Machine-learning estimates, not calculations

Calculations on a Pt2Si3 (10-10)/Au (100) stack with estimated r²SCAN+rVV10 yield a work of separation W_sep of 2.4 J m-2.
With estimated r²SCAN+rVV10, we obtain for a Zr (10-11)/Co2FeAl (100) stack a work of separation W_sep of 4.9 J m-2.
Calculations on a Sr2B2O5 (100)/Ca3WO6 (001) stack with estimated r²SCAN+rVV10 yield a work of separation W_sep of 1.1 J m-2.
Calculations on a BaWO4 (112)/SrWO4 (001) stack with estimated r²SCAN+rVV10 yield a work of separation W_sep of 0.9 J m-2.
With estimated r²SCAN+rVV10, we obtain for an Y2BiO2 (103)/BaSiO3 (001) stack (remark: this method failed a lab check: work of separation) a work of separation W_sep of 1.1 J m-2.
Calculations on a CdTe (110)/KO (110) stack with estimated r²SCAN+rVV10 yield a work of separation W_sep of 0.8 J m-2.
With estimated r²SCAN+rVV10, we obtain for a Ga (111)/Mg2Sn (111) stack (remark: this method failed a lab check: work of separation) a work of separation W_sep of 1.1 J m-2.
With estimated r²SCAN+rVV10, we obtain for LaGaO3 (100) covered by Au (001) (remark: this method failed a lab check: a work of adhesion's change between two substrates) a work of separation W_sep of 1 J m-2.
Calculations on an Ir (100)/Li3TaO4 (001) stack with estimated r²SCAN+rVV10 (remark: this method failed a lab check: work of separation) yield a work of separation W_sep of 1.4 J m-2.
With estimated r²SCAN+rVV10, we obtain for a VTc (111)/KBrO3 (11-20) stack (remark: this method failed a lab check: work of separation) a work of separation W_sep of 5.3 J m-2.
Calculations on Pmmn RuB2(110) on I4/mcm Cr5B3(001) with estimated r²SCAN+rVV10 yield a work of separation W_sep of 5.5 J m-2.
With estimated r²SCAN+rVV10, we obtain for a Co2Si (100)/TiSi2 (010) [Cmcm] stack a work of separation W_sep of 5.6 J m-2.